Crystal, Symmetry, Theory, Formation enthalpy [eV/atom]
cubic AlAuZr, "F-43m, No. 216", ML-r²SCAN, -0.67
HfAl3Si, Pmmm, ML-r²SCAN, -0.26
rhombohedral ReCuAgCl6, "R3, No. 146", ML-r2SCAN+rVV10, -0.78
monoclinic Ti8Hf8O23, "Pm, No. 6", ML-r2SCAN+U, -3.30
triclinic Ga2Ge3BSe3, "P-1, No. 2", ML-r2SCAN+rVV10, -0.31
orthorhombic PtSb2, "Pmn21, No. 31", ML-vdW-DF3-opt2, -0.47
trigonal CuPu3Sr9O17, "P3m1, No. 156", ML-r2SCAN+U, -3.03
TiNiPtZn, I-4m2, ML-r²SCAN, -0.66